At the ML-r²SCAN level, HfSc$_{2}$S$_{3}$ in #164 shows a lowest-energy plasmon of 2.7 eV.
According to ML-r²SCAN, Au$_{4}$YBa$_{3}$ in #229 has a lowest-energy plasmon of 9.2 eV.
At the ML-r²SCAN level, Ti6Zn7Co42Sn2B15 in Immm shows a lowest-energy plasmon of 18.6 eV.
At the ML-r²SCAN level, La$_{3}$SrBa in #63 shows a lowest-energy plasmon of 8.3 eV.
According to ML-r²SCAN, Ba2Au3Zn4In in P-4m2 has a lowest-energy plasmon of 9.6 eV.
At the ML-r²SCAN level, GaAuHf$_{2}$Si in #12 shows a lowest-energy plasmon of 16.6 eV.
According to ML-r²SCAN, IrErGe in #62 has a lowest-energy plasmon of 17.9 eV.
At the ML-r²SCAN level, La4Ag7Ru8Au in P4/m shows a lowest-energy plasmon of 10.6 eV.
At the ML-r²SCAN level, La10Sn4O3 in I4/mmm shows a lowest-energy plasmon of 11.2 eV.
According to ML-r²SCAN, Sc12Co2SbAu15 in C2/m has a lowest-energy plasmon of 12.0 eV.
At the ML-r²SCAN level, NaCuSi2B4Rh6 in P6/mmm shows a lowest-energy plasmon of 18.3 eV.
According to ML-r²SCAN, Sn$_{7}$Pd$_{2}$La$_{3}$ in #65 has a lowest-energy plasmon of 12.8 eV.